{"compound": "Al3Sc (111) on PbF2 (111)", "method": "ML-r2SCAN+rVV10", "remark": "this method failed a lab check", "work of adhesion (at most twice the metal's surface energy) [J/m²]": 0.81}
{"compound": "Al(001) on LiTaO3(11−20) (lithium niobate structure)", "method": "ML-r2SCAN+rVV10", "remark": "this method failed a lab check", "work of adhesion (at most twice the metal's surface energy) [J/m²]": 1.25}
{"compound": "Ru (0001) on YTaO4 (010)", "method": "ML-r2SCAN+rVV10", "remark": "this method failed a lab check", "work of adhesion (at most twice the metal's surface energy) [J/m²]": 0.99}
{"compound": "Os (0001) on rutile-structured GeO2 (110)", "method": "ML-r2SCAN+rVV10", "remark": "this method failed a lab check", "work of adhesion (at most twice the metal's surface energy) [J/m²]": 1.52}
{"compound": "Au (001) on W2C (101)", "method": "ML-r2SCAN+rVV10", "remark": "this method failed a lab check", "work of adhesion (at most twice the metal's surface energy) [J/m²]": 2.84}
{"compound": "Sc (0001) on Sr-terminated SrHfO3 (101)", "method": "ML-r2SCAN+rVV10", "remark": "this method failed a lab check", "work of adhesion (at most twice the metal's surface energy) [J/m²]": 1.60}
{"compound": "Ca (111) on ZrSi (210)", "method": "ML-r2SCAN+rVV10", "remark": "this method failed a lab check", "work of adhesion (at most twice the metal's surface energy) [J/m²]": 1.11}
{"compound": "Ca (111) on W5Si3 (101)", "method": "ML-r2SCAN+rVV10", "remark": "this method failed a lab check", "work of adhesion (at most twice the metal's surface energy) [J/m²]": 1.10}
{"compound": "Cu (111) on CaZrO3 (001)", "method": "ML-r2SCAN+rVV10", "remark": "this method failed a lab check", "work of adhesion (at most twice the metal's surface energy) [J/m²]": 1.11}
{"compound": "Fe (110) on diamond-structured C (110)", "method": "ML-r2SCAN+rVV10", "remark": "this method failed a lab check", "work of adhesion (at most twice the metal's surface energy) [J/m²]": 5.1}
{"compound": "Ce (001) on YOF (0001)", "method": "ML-r2SCAN+rVV10", "remark": "this method failed a lab check", "work of adhesion (at most twice the metal's surface energy) [J/m²]": 0.63}
{"compound": "Tl (0001) on WO3 (001)", "method": "ML-r2SCAN+rVV10", "remark": "this method failed a lab check", "work of adhesion (at most twice the metal's surface energy) [J/m²]": 0.62}